Estimates, from a fitted model

# ML-estimated Debye temperature θ_D [K]; ML-estimated bulk modulus [GPa]; ML-estimated volume per atom [Å³]; ML-estimated rigidity modulus [gigapascals]
Bi0.1La0.9Cl3 | 223 37.0 27 15.1
YbTeIn4 | 157 42.6 28 21.1
Sr3Al2P4 | 334 56 25 32.6
Fe0.95Sr0.05Se | 202 32.3 19.9 18.4
MgNi2As2 | 299 98 15.1 35.3
orthorhombic Ca5Bi3 (Pnma, orthorhombic) | 202 38.9 32 22.8
HoTlTe2Rh2O9 | 287 70 14.9 35.9
Ca3O2Sr2V2 | 289 48.7 24 25.8
La11Al9Pt4 | 228 65 25 29.5
orthorhombic Fe0.0024As2Ir0.03Os0.0776Ru0.89 (Pnnm, orthorhombic) | 448 157 16.5 109
Na2C | 308 22.3 22 11.4
cubic Re7Y3 (I-43m, cubic) | 237 207 18.5 58
TiGeO4 | 675 215 10.1 97
La3Cu2B2N3 | 351 126 15.0 63
Lu2SiPd2 | 232 114 18.8 40.7
Y2V5Co2Si3C4 | 542 170 12.7 99